Cu3ErO6Sr2 (P1) by ML-DFT-r2SCAN -> transverse contraction ratio 0.309
Li2O6Sr3Ti (C2/m) by ML-r2SCAN + spin-orbit coupling -> linear-in-k valence-band spin-splitting parameter 0.0000 eV Å
Al2Ba2P4Sr (C2/m), at T = 300 K by ML-r2SCAN+rVV10 -> median phonon scattering time for heat-carrying modes 13.6 ps
P63/mmc NiSb(10-10) on I-42d ZnSiAs2(100) by ML-r2SCAN+rVV10 -> interface dipole -0.05 eV
Bi2TeN (R3m) by ML-r2SCAN+rVV10 -> D_calc 8.95 g/cm^3
LiInN (P63/mmc), (21-30) surface by ML-DFT-r2SCAN -> predicted Eg,surf 0.52 eV
Ge4Mg3Mn4 (Immm) by ML-DFT-r2SCAN -> resistivity–mean free path product along the worst axis 54 ×10⁻¹⁶ Ω m²
AgC4La5 (P1) by ML-DFT-r2SCAN -> net magnetization 0.001 μB/atom